Estimates from a network trained on simulations for possibly hypothetical materials:

Q: What does ML-r²SCAN give for the (01-1) surface plane of Al3Mg3N3O2Te (No. 2)?
A: The IP is 4.61 eV.